Estimated by a model fitted to DFT

## Sc2Te3 (001) on LaCuOS (102)
estimated r2SCAN+rVV10 results
work of separation: 0.9 J/m²

## PdCoO2 (0001) on Nb3Sn (111)
estimated r2SCAN+rVV10 results
work of separation: 4.79 J/m²

## ZrAl3 (101) on MgB2 (0001)
estimated r2SCAN+rVV10 results
work of separation: 4.88 J/m²

## BaAg2 (112) on Cu (110)
estimated r2SCAN+rVV10 results
work of separation: 2.09 J/m²

## Im-3m Ir3Ge7(100) on P4/nmm CuMnAs(001)
estimated r2SCAN+rVV10 results
work of separation: 2.61 J/m²

## Au (111) on TaRu (110)
estimated r2SCAN+rVV10 results
work of separation: 3.47 J/m²

## Pnma GeS(001) on Fd-3m Gd2Ti2O7(110)
estimated r2SCAN+rVV10 results
work of separation: 0.59 J/m²

## LiGa (110) on CuAlTe2 (110)
estimated r2SCAN+rVV10 results
remark: this method failed a lab check: work of separation
work of separation: 1.16 J/m²

## Mo3Ge (100) on SrTl (111)
estimated r2SCAN+rVV10 results
work of separation: 2.11 J/m²

## V2AlC (0001) on SrSn (001)
estimated r2SCAN+rVV10 results
work of separation: 2.1 J/m²

## NbRu (101) on Rb2HgO2 (001)
estimated r2SCAN+rVV10 results
remark: this method failed a lab check: work of separation
work of separation: 0.38 J/m²

## Mg3P2 (100) on SiSe2 (010)
estimated r2SCAN+rVV10 results
work of separation: 0.4 J/m²

## FePt (101) on VIr3 (111)
estimated r2SCAN+rVV10 results
work of separation: 4.9 J/m²

## YPd3 (100) on CaH2 (001)
estimated r2SCAN+rVV10 results
remark: this method failed a lab check: work of separation
work of separation: 1.84 J/m²

## In (101) on a WC-terminated W2C (110) substrate
estimated r2SCAN+rVV10 results
remark: this method has passed no lab check, and failed one on pairs that react
work of separation: 2.44 J/m²

## R-3m KLaTe2(10-14) on Fm-3m CsH(110)
estimated r2SCAN+rVV10 results
work of separation: 0.48 J/m²

## YCu5 (10-10) on Ge (100)
estimated r2SCAN+rVV10 results
remark: this method failed a lab check: work of separation
work of separation: 2.64 J/m²

## MoB2 (10-14) on Ir (111)
estimated r2SCAN+rVV10 results
work of separation: 4.24 J/m²

## Li2CeP2 (0001) on Ge2Sb2Te5 (0001)
estimated r2SCAN+rVV10 results
work of separation: 0.41 J/m²

## Fm-3m Au(110) on Amm2 BaTiO3(010)
estimated r2SCAN+rVV10 results
remark: this method failed a lab check: work of separation
work of separation: 0.93 J/m²

## PtSn2 (110) on BaSnO3 (110)
estimated r2SCAN+rVV10 results
remark: this method failed a lab check: work of separation
work of separation: 1.14 J/m²

## LuRh2 (100) on TaN (10-10) (P-6m2)
estimated r2SCAN+rVV10 results
work of separation: 2.64 J/m²

## LaGa2 (0001) on Ir (111)
estimated r2SCAN+rVV10 results
work of separation: 4.04 J/m²

## Im-3m Fe(100) on Fm-3m ScS(100)
estimated r2SCAN+rVV10 results
work of separation: 2.01 J/m²

## NiMnSb (111) on ScB2 (11-20)
estimated r2SCAN+rVV10 results
work of separation: 3.42 J/m²

## NiSi2 (111) on YMg (110)
estimated r2SCAN+rVV10 results
work of separation: 2.71 J/m²

## Fm-3m MnS(100) on I4/mmm SrO2(001)
estimated r2SCAN+rVV10 results
work of separation: 1.03 J/m²

## Ag (111) on a rutile-structured GeO2 (110) substrate
estimated r2SCAN+rVV10 results
remark: this method failed a lab check: a work of adhesion's change between two substrates
work of separation: 0.86 J/m²

## CuAl2 (101) on CuBSe2 (110)
estimated r2SCAN+rVV10 results
remark: this method failed a lab check: work of separation
work of separation: 1.13 J/m²

## AgMg (110) on a C54-structured TiSi2 (111) substrate
estimated r2SCAN+rVV10 results
remark: this method has passed no lab check, and failed one on pairs that react
work of separation: 1.61 J/m²

## WB2 (0001) on NaCl (110)
estimated r2SCAN+rVV10 results
remark: this method failed a lab check: work of separation
work of separation: 0.78 J/m²

## Pb (111) on a Ni2Si (101) substrate
estimated r2SCAN+rVV10 results
remark: this method has passed no lab check, and failed one on pairs that react
work of separation: 1.8 J/m²